Estimates for ideal, clean interfaces

surrogate r2SCAN+rVV10 predicts that tetragonal TiAl₃ (001) with a hexagonal Re (0001) overlayer has a separation work of 4.61 J/m².

surrogate r2SCAN+rVV10 predicts that P3121 GeO2(10-10) on P42/mnm MnF2(100) has a separation work of 1.4 J/m².